Rough figures, taken from calculations and perturbed at random

Calculations on a complex of substitutional Mg on the Hf sublattice and Zr at a Hf site in monoclinic HfO2 with approximate HSE06 yield an energy released by the reaction Mg_Hf(-2) + Zr_Hf(0) → Mg_Hf–Zr_Hf(-2) of 0.15 eV.